formula & functional & remark & E$_{c}$(second layer) - E$_{c}$(first layer) [eV] \\
\hline
junction between In$_{x}$Ga$_{1-x}$As (x = 0.75) and In$_{x}$Ga$_{1-x}$As (x = 0.25), coherently strained to (110)-oriented GaAs & ML-HSE06+SOC & this method failed a lab check & 0.26 \\
junction between Cd$_{0.625}$Mg$_{0.375}$S$_{0.5625}$Te$_{0.4375}$ and Al$_{x}$Ga$_{1-x}$Sb (x = 0.1875), coherently strained to (001)-oriented GaSb & ML-HSE06+SOC & this method failed a lab check & 0.29 \\
Ge0.875Sn0.125/GaAs0.8125P0.125Sb0.0625 on GaAs(110) & ML-HSE06+SOC & this method failed a lab check & 0.24 \\
In0.4375Ga0.5625As/InAs0.6875P0.3125 on InP(001) & ML-HSE06+SOC & this method failed a lab check & -0.04 \\
ZnSe/GaP0.6875Sb0.3125 on In0.125Ga0.875As(110) & ML-HSE06+SOC & this method failed a lab check & 0.23 \\
junction between GaP and In$_{x}$Al$_{1-x}$As (x = 0.8125), coherently strained to (001)-oriented In$_{0.375}$Ga$_{0.625}$As & ML-HSE06+SOC & this method failed a lab check & -0.26 \\
junction between CdSe and In$_{0.375}$Al$_{0.625}$As$_{0.6875}$Sb$_{0.3125}$, coherently strained to (001)-oriented InP & ML-HSE06+SOC & this method failed a lab check & 0.93 \\
In0.375Ga0.625As/AlAs0.1875P0.8125 on Al0.875Ga0.125P(001) & ML-HSE06+SOC & this method failed a lab check & -0.09 \\
Al0.75Ga0.25As0.8125Sb0.1875/In0.6875Ga0.3125As on GaAs(001) & ML-HSE06+SOC & this method failed a lab check & -0.71 \\
AlAs0.375Sb0.625/In0.25Al0.75As0.4375Sb0.5625 on InAs(001) & ML-HSE06+SOC & this method failed a lab check & 0.10 \\
In0.25Ga0.75As/GaAs0.9375Sb0.0625 on GaP(001) & ML-HSE06+SOC & this method failed a lab check & 0.21 \\
junction between In$_{0.625}$Al$_{0.375}$As$_{0.5625}$P$_{0.4375}$ and In$_{0.0625}$Al$_{0.4375}$Ga$_{0.5}$As$_{0.5}$Sb$_{0.5}$, coherently strained to (001)-oriented In$_{0.5}$Ga$_{0.5}$As & ML-HSE06+SOC & this method failed a lab check & 0.36 \\
GaAs0.125P0.625Sb0.25/Ge on GaAs(001) & ML-HSE06+SOC & this method failed a lab check & -0.27 \\
junction between In$_{0.5625}$Al$_{0.25}$Ga$_{0.1875}$As and In$_{0.1875}$Al$_{0.3125}$Ga$_{0.5}$As$_{0.875}$Sb$_{0.125}$, coherently strained to (001)-oriented GaSb & ML-HSE06+SOC & this method failed a lab check & 0.17 \\
junction between In$_{x}$Al$_{1-x}$N (x = 0.25) and In$_{0.3125}$Al$_{0.4375}$Ga$_{0.25}$N, coherently strained to (0001)-oriented GaN & ML-HSE06+SOC & this method failed a lab check & -0.48 \\
junction between In$_{0.5}$Ga$_{0.5}$As$_{0.5}$P$_{0.5}$ and GaAs, coherently strained to (110)-oriented Ge & ML-HSE06+SOC & this method failed a lab check & 0.04 \\